ML estimates for real and hypothetical materials.

crystal & space group & system & method & result \\
\hline
Co$_2$Ge$_3$ & P-3m1 & (10-12) slab & ML-RPBE & adsorption energy of CO calculated with the RPBE functional -1.37 eV \\
Pd$_3$Sn$_2$La$_3$ & Cmcm & (0 2 3) slab & an ML model of the study of adsorption in HSE06+D4 (starting from r2SCAN's structures) & HSE06+D4 adsorption energy of hydrogen -0.73 eV \\
Ga$_4$Al$_4$HfC$_7$ & Pmm2 & (1 1 4) slab & ML-BEEF-vdW, on RPBE's structures & E$_{ads}$(O) from BEEF-vdW -0.88 eV \\
La$_5$HSb$_4$ & R-3m & (10-110) slab & ML-r2SCAN meta-GGA & E$_{ads}$ of CO (r2SCAN) -1.31 eV \\
Ga19SbAs20 & I-4 & (101) surface & an ML model of the study of adsorption in HSE06 (starting from r2SCAN's structures) & HSE06 ΔE$_{ads}$(S) -0.35 eV \\
Cr$_2$Si$_2$Ag$_{22}$Pt$_3$ & I-4 & (1 0 0) slab & ML-r2SCAN meta-GGA & adsorption energy E$_{ads}$ of O at the r2SCAN level -0.14 eV \\
Ru$_6$PdZn$_2$S$_2$ & I4mm & (2 1 1) slab & ML-BEEF-vdW, on RPBE's structures & E$_{ads}$(H) from BEEF-vdW -0.47 eV \\
Ra$_2$Ge$_6$Mg$_{13}$ & P-42$_1$c & (1 1 2) slab & ML-RPBE & adsorption energy of OH calculated with the RPBE functional -1.85 eV \\